Rough figures, taken from calculations and perturbed at random

crystal, symmetry, case, method, remark, result
monoclinic hafnium oxide, -, Ca_{Hf}-V_{O} associate, approximate HSE06, -, "E_b (Fermi energy at mid-gap, > 0 is attractive) 1.75 eV"
diamond cubic silicon, -, Sn_{Si}-Si_{i} associate, approximate HSE06, -, "E_b ((Sn_{Si}–Si_{i})[2+] from Sn_{Si}[0] + Si_{i}[2+], > 0 is attractive) -0.02 eV"
wurtzite GaN, P63mc, Cd on Ga's site next to interstitial H, approximate HSE06, -, "E_b (neutral defects, > 0 is attractive) 3.9 eV"
θ-alumina, -, Mg_{Al}-V_{O} associate, approximate HSE06, -, "E_b ((Mg_{Al}–V_{O})[+] from Mg_{Al}[-] + V_{O}[2+], > 0 is attractive) 1.29 eV"
β-silicon carbide, -, Al_{Si}-B_{Si} associate, approximate HSE06, -, "E_b ((Al_{Si}–B_{Si})[2-] from Al_{Si}[-] + B_{Si}[-], > 0 is attractive) -0.8 eV"
HfZrO4, Pc, "La on Zr's site next to W on Hf's site, an ordered alloy", approximate HSE06, -, "E_b (neutral defects, > 0 is attractive) 3.59 eV"
zinc-blende SiGe, F-43m, "As on Si's site next to C on Si's site, an ordered alloy", approximate HSE06, As_Si–C_Si(+1) can rearrange into a lower defect; C_Si(0) can rearrange into a lower defect, "E_b ((As_{Si}–C_{Si})[+] from As_{Si}[+] + C_{Si}[0], > 0 is attractive) 0.2 eV"
monoclinic gallium oxide, -, Ge_{Ga}-Mg_{Ga} associate, approximate HSE06, -, "E_b (Fermi level at the host's own trapped hole's level, > 0 is attractive) -0.57 eV"